Machine-learning estimates for real and hypothetical materials (not first-principles results).

We ran ML-HSE on SrMnP2 (P4/nmm) and found that its estimated band gap is 0.00 eV.

When Si8(NH2)3(OH)2F11 (P1) is calculated with ML-DD-RSH-CAM with spin-orbit coupling, the estimated band gap is 10.20 eV.

We ran ML-HSE on La8Sc7HfO24 (P-1) and found that its estimated band gap is 0.06 eV.

When CsAuF2Cl (I4/mmm) is calculated with ML-HSE, the estimated band gap is 1.29 eV.

When Ca6Yb2PN7 (R-3m) is calculated with ML-HSE, the estimated band gap is 0.95 eV.

When TiNiRhAl (F-43m) is calculated with ML-HSE, the estimated band gap is 0.04 eV.

When KAgBeCl4 (P21/m) is calculated with ML-HSE, the estimated band gap is 5.11 eV.

When La2PrZn3As3O3 (R-3m) is calculated with an ML model of an optimally tuned hybrid (remark: 4f levels left out), the estimated band gap is 1.59 eV.